Approximate values from a learned model for known or invented materials (not simulated directly):

crystal	space group	system	theory	remark	result
melt-quenched amorphous zinc magnesium oxide (Mg/(Zn+Mg) = 0.09)	-	-	ML-r²SCAN+rVV10	a learned potential made the glass	Young modulus 89 GPa
monoclinic Cs₃Gd₂NbV₂O₁₂	Cc, No. 9	(100)-oriented surface	ML-r²SCAN	-	ionization potential (IP) 4.1 eV
P63/mmc Ti3Al(10-10) on F-43m AlP(110)	-	-	ML-r²SCAN+rVV10	this method failed a lab check	ideal work of separation (W_sep) 2.6 J m⁻²
TbNi2Si3	I4/mmm	-	ML-r²SCAN	4f levels left out	predicted energy gap 0.0 eV
triclinic PtSc₇B₂₄O₄₈	P1, No. 1	-	ML-r²SCAN+U	-	effective mass of holes 21 m0
In0.75Ga0.25Sb/In0.375Al0.625As0.4375Sb0.5625 on GaSb(001)	-	-	ML-HSE06+SOC	this method failed a lab check	valence band offset ΔEv (positive if lower in In₀.₃₇₅Al₀.₆₂₅As₀.₄₃₇₅Sb₀.₅₆₂₅) 0.7 eV
tetragonal HoOF	P4/nmm, No. 129	-	ML-r²SCAN	-	shear modulus 62 GPa
trigonal Ca₂SBr₂	P-3m1, No. 164	-	ML-HSEsol	-	high-frequency dielectric constant ε∞ 3.5
amorphous SiO2/HfO2 with an oxide layer of 75% Pr and 25% Sr	-	-	ML-r²SCAN	a learned potential made the glass; this method failed a lab check; the HfO2 is largely crystalline	threshold voltage shift ΔVth -0.80 V
melt-quenched amorphous Si-Hf-B-O-N (cation ratio Si:Hf:B = 51:35:14, N/(N+O) = 0.21)	-	-	ML-r²SCAN with HSE06's shift	a learned potential made the glass; this method failed a lab check	predicted optical band gap (Tauc) 4.7 eV
a-Zr₂La₂O₇ in contact with gallium nitride	-	-	ML-r²SCAN with hybrid band edges	a learned potential made the glass; this method failed a lab check	conduction band offset (Zr₂La₂O₇ relative to GaN) 1.7 eV
ZnSe₀.₃₁₂₅Te₀.₆₈₇₅/Al₀.₄₃₇₅Ga₀.₅₆₂₅As interface, (001) orientation, at the in-plane lattice constant of ZnSe₀.₃₁₂₅Te₀.₆₈₇₅	-	-	ML-HSE06+SOC	this method failed a lab check	valence band offset ΔEv (positive if lower in Al₀.₄₃₇₅Ga₀.₅₆₂₅As) -0.2 eV
FeY	P63/mmc	(10-10) surface	ML-r²SCAN	-	surface energy 1.1 J m⁻²
cubic YRu₂Si₂	Pm-3m, No. 221	Ru–Si antisite pair, charge: 0	ML-r²SCAN	-	antisite pair formation energy (nearby sites) 3.6 eV
β-gallia-structured gallium oxide (100) with a nickel monoaluminide (110) overlayer	-	-	ML-r²SCAN+rVV10 with HSE06 band edges	-	ΦBn 0.3 eV
β-AlGaO₃/β-Al₀.₂₅In₀.₂₅Ga₁.₅O₃ interface, (001) orientation, at the in-plane lattice constant of β-Al₀.₅Ga₁.₅O₃	-	-	an ML model of a dielectric-dependent hybrid+SOC	this method failed a lab check	conduction band offset ΔEc (positive if lower in β-AlGaO₃) -1.0 eV